At the ML-r2SCAN level, monoclinic SrCa8Rh2 (C2/m, No. 12) shows an electron-phonon resistivity at 300 K of 28.2 μΩ cm.

According to ML-r2SCAN+rVV10, orthorhombic Cs2HgCd2Te4 (Aea2, No. 41) has an electron band mass of 0.259 m0.

According to ML-r2SCAN, KSi2As3 (C2/c) has a predicted bandgap of 1.05 eV.

At the ML-r2SCAN, quasi-harmonic to first order level, Ho9Sc3Te4Se12 (I4/mmm) shows a r²SCAN orientation-averaged coefficient of linear thermal expansion at room temperature of 11.3 ×10⁻⁶ K⁻¹.

According to ML-r2SCAN with HSE06 band edges, a Ba-on-Sr antisite defect (Ba_Sr) in monoclinic Ba2Sr5BeN2O5 (P21/m, No. 11) (at the allowed chemical potentials that minimize its formation energy) (remark: further charges may be stable) has a defect formation energy at mid-gap of 0.14 eV.

According to ML-r2SCAN+U, the (102) face of monoclinic KNdMnWO6 (P21, No. 4) (remark: 4f levels left out) has a VBM depth below vacuum of 4.09 eV.

At the ML-r2SCAN level, the (101) face of tetragonal La2Zn7Ge (P-4m2, No. 115) shows a WF of 3.61 eV.

According to ML-r2SCAN+D3, Ge–Sb–Se glass (40 at.% Ge, 19 at.% Sb and 41 at.% Se) (remark: a learned potential made the glass) has a formation energy per atom of -0.08 eV atom⁻¹.